Estimates, from a fitted model

Each compound, then its ML-estimated band-gap energy [electronvolts]
S2MgSn: 1.8
WNd6S11: 1.7
Na2Mn2RbEuAs3: 0.53
Rb0.05Li1.95TiTeO6 (No. 34): 3.6
Eu3Bi2S2O8: 1.9
CsTa4N7: 1.6
Cu5.4Pd0.6Si6O24H12: 3.6
NaRb3Se2O8 (No. 15): 5.3
Sc2BaTe4: 1.0
SiTaS3: 1.3
Mn0.79Zn0.21SnN2: 1.6
Pb0.75Mg0.25S: 1.3
KFeS2O5.64Se0.36: 3.0
AlAsCl4Hg2: 2.8
Fd-3m LiYbS2: 2.7
AlBaAsO: 1.9
Cs2AgDyBr3.09I2.91: 3.4
In0.3Ga0.51As0.49P0.7: 1.2
AgLa3GeS7: 2.6
ZnSe0.05S1.95: 2.6
Cu3Sc6S10I: 1.6
Al0.3Ga0.7CuTe2: 1.5
B2AsH2Cl: 4.0
Al0.91Ga0.09As: 2.2
ZnCsPS4: 3.7
Te0.9Se0.1: 0.47
Ba1.9Sr0.1Nb2O7: 3.8
PbBi5.5Sb0.5Te10: 0.18
SrHBrO: 5.8
NaCa0.9Sr0.1As: 1.6
Cd0.05Fe0.95Cl2: 3.8
In2GeSe3: 1.3